To the reader: each result here is what a machine-learned model estimates the named functional would give, not a calculation or measurement. Some random noise has been added.

The estimated HSE06 hybrid DFT result for the association energy for neutral defects (> 0 is attractive) of a Se substitutional on O neighboring the Au interstitial in magnesium monoxide (MgO) is 0.67 eV.
Property: binding energy (neutral defects, isolated defects minus complex); system: a Mn substitutional on La complexed with a La vacancy defect in A-lanthanum(III) oxide; estimated HSE06 hybrid DFT value: about 1.2 eV.
Turning to V(Sn)–B(Sn) in rutile tin(IV) oxide, the estimated HSE06 hybrid DFT association energy for neutral pair from neutral constituents (positive means attraction) amounts to 0.6 eV.
When a pair made of a H interstitial defect and a Li interstitial defect in CuAu-I ordered GaInAs2 (ordered alloy) is treated with estimated HSE06 hybrid DFT, the binding energy (energy cost of separating the pair) for neutral defects is 0.9 eV.
The estimated HSE06 hybrid DFT neutral binding energy (referenced to the two isolated neutral defects, positive if pairing is favoured) for 1L MoTe2 with Na on the Te sublattice sitting right next to an adsorbed S atom is 3.3 eV.
As for Bi on As's site next to Bi on As's site in zinc-blende GaAs (F-43m), the binding energy (positive if they attract) (between neutral defects) with estimated HSE06 hybrid DFT comes out at about 0.0 eV.
We report the estimated HSE06 hybrid DFT E$_b$ (isolated defects minus complex) for neutral defects for a zinc–aluminum defect pair (Zn$_{i}$–Al$_{i}$) in cuprite Cu$_2$O as 2.0 eV.
If you need the E_bind (neutral pair from neutral constituents, positive if bound) for Si on O's site next to interstitial Fe in alpha-SnO (P4/nmm), estimated HSE06 hybrid DFT gives 1.8 eV.
For the binding energy (positive if they attract) (between neutral defects) of the La_Al–Ti_i pair in alpha-aluminium oxide (R-3c), estimated HSE06 hybrid DFT yields about 0.9 eV.
